Properties predicted by machine learning for materials that may not exist:

triclinic Ge₂WO₇ [No. 2], (001) surface plane, from the bulk band edges by ML-r2SCAN meta-GGA → ionization potential 8.85 eV
monoclinic Fe₇Co [No. 8], (021) surface plane by ML-RPBE → adsorption energy of Cl by RPBE -1.53 eV
orthorhombic CaMn₃Ti₂O₈ [No. 31] by ML-r2SCAN+U → formation energy -2.79 eV/atom
MoSSe monolayer (Se side down) supported on Ta₂Se by ML-r2SCAN+rVV10 → unrelaxed work of separation 0.34 J/m²
amorphous Ca₂₆.₅Si₁₉.₂O₃₃.₁N₂₁.₂ by ML-r2SCAN meta-GGA (remark: a learned potential made the glass) → static dielectric constant 12.1
monoclinic Al(OH)₂Cl·2H₂O [No. 15] by ML-HSE06 hybrid DFT → electronic permittivity 2.27
monoclinic Pb₂(SO₄)F₂ [No. 15], In substituting for Pb, defect formation energy minimized over growth conditions by ML-r2SCAN with HSE06 band edges (remark: further charges may be stable) → formation energy with Fermi level in mid gap 0.77 eV
NiZn in contact with a-HfO₂, interfacial oxygen 7 nm⁻² by ML-r2SCAN meta-GGA (remark: a learned potential made the glass; this method failed a lab check) → effective work function 4.83 eV
orthorhombic Zr₄N [No. 64], (201) surface plane by ML-RPBE → adsorption energy of H by RPBE -1.25 eV
amorphous Al38W32Si30 oxide by ML-r2SCAN+rVV10 (remark: a learned potential made the glass) → Young's modulus 56 GPa
amorphous Te-Ge-P (29 at.% Ge and 10 at.% P, balance Te) by ML-r2SCAN+rVV10 (remark: a learned potential made the glass) → formation energy 0.09 eV/atom
V on AlN(000-1) by ML-r2SCAN with HSE06 band edges (remark: this method failed a lab check) → electron barrier 1.61 eV
Cd₃Ti in contact with a-HfO₂ by ML-r2SCAN meta-GGA (remark: a learned potential made the glass; this method failed a lab check) → effective work function 3.60 eV
Nb₂Se/InAlAs₂(001) interface by ML-r2SCAN with HSE06 band edges (remark: this method failed a lab check) → electron barrier 0.59 eV
monoclinic La₂ZnVO₆ [No. 4] by ML-r2SCAN+U → electron effective mass 7.3 m_e
C5H12ClNO2 [P21] by ML-r2SCAN+rVV10 → electron effective mass 3.6 m_e
tantalum(110) in contact with lithium gallate (100) by ML-r2SCAN+rVV10 with HSE06 band edges → electron barrier 0.93 eV
trigonal AcAlN₂ [No. 152] by ML-r2SCAN meta-GGA → electronic permittivity by r2SCAN 5.96
monoclinic Li₁₆YTi₂Nb₃O₁₈ [No. 15] by ML-r2SCAN meta-GGA → electron effective mass 2.31 m_e
amorphous (In₀.₆₈Al₀.₃₂)₂O₃ by ML-r2SCAN meta-GGA (remark: a learned potential made the glass) → static dielectric constant 13.8
orthorhombic Hf₃Al₂Ga₄NiSb₆ [No. 25] by ML-r2SCAN meta-GGA → resistivity at 300 K 28.8 μΩ cm
Y4GaN3 [P63/mmc], neutral N vacancy, N-rich by ML-r2SCAN meta-GGA → formation energy 4.40 eV
Fe-P-Co-B glass (14 at.% P, 9 at.% Co and 9 at.% B, balance Fe) by ML-r2SCAN meta-GGA (remark: a learned potential made the glass) → density 7.23 g/cm³
film of vanadium dihydride (111) on cubic zinc sulfide (110), lattice match 2 by ML-r2SCAN+rVV10 (remark: this method failed a lab check) → work of separation 0.57 J/m²